These calculated values have been blurred a little, so none is exact

Within approximate HSE06, the Ti–H complex (Ti(Al)–H(i)) in wurtzite aluminum nitride (P63mc) is found to have a transition level below conduction band (-1/-2) of 0.38 eV.

C on O's site next to Zr on Al's site in α-Al2O3 (R-3c) was studied in approximate HSE06, where its transition level below conduction band (+3/+2) equals 6.07 eV.

The C–C complex (C(O)–C(O)) in bixbyite indium oxide was studied in approximate HSE06 (remark: a level of C_O–C_O may be missing), where its transition level below conduction band (+4/+2) equals 0.55 eV.

Within approximate HSE06, the Al–C complex (Al(Ga)–C(Ga)) in wurtzite gallium nitride (P63mc) (remark: at or just beyond a band edge in HSE06) is found to have a transition level below conduction band (+1/0) of -0.08 eV.

Hf on Al's site next to N on O's site in rhombohedral LaAlO3 (R-3c) was studied in approximate HSE06 (remark: Hf_Al–N_O(+5) is lower with its parts further apart; Hf_Al–N_O(+5) may not be converged; Hf_Al–N_O(+4) has rearranged away from the named sites; Hf_Al–N_O(+4) may not be converged), where its transition level below conduction band (+5/+4) equals 5.01 eV.

Within approximate HSE06, the O self-interstitial (O(i)) in monoclinic IGZO (InGaZnO4) (P2/m) (an ordered alloy) is found to have a transition level below conduction band (+1/0) of 2.34 eV.

Within approximate HSE06, the Ca–Zr complex (Ca(Hf)–Zr(Hf)) in monoclinic hafnium oxide (P21/c) (remark: the host may rearrange around Ca_Hf–Zr_Hf(0)) is found to have a transition level below conduction band (0/-2) of 4.64 eV.

The Sb–Te complex (Sb(Si)–Te(Si)) in diamond cubic silicon (Fd-3m) was studied in approximate HSE06, where its transition level below conduction band (+2/+1) equals 0.9 eV.

Hf-site La (La(Hf)) in tetragonal hafnium silicate (HfSiO4) (I41/amd) was studied in approximate HSE06, where its transition level below conduction band (+1/0) equals 6.73 eV.

Within approximate HSE06, the Al–Y complex (Al(Si)–Y(Zr)) in zircon (ZrSiO4) (remark: the host may rearrange around Al_Si–Y_Zr(+1)) is found to have a transition level below conduction band (+1/0) of 6.15 eV.

The Cl–vacancy complex (Cl(O)–Vac(Zr)) in m-zirconia was studied in approximate HSE06 (remark: Cl_O–v_Zr(+1) can rearrange into a lower defect; the host may rearrange around Cl_O–v_Zr(+1); Cl_O–v_Zr can rearrange into a lower defect), where its transition level below conduction band (+1/-1) equals 3.54 eV.

Cd on Ga's site next to Zn on Ga's site in zinc-blende GaP (F-43m) was studied in approximate HSE06, where its transition level below conduction band (0/-1) equals 2.36 eV.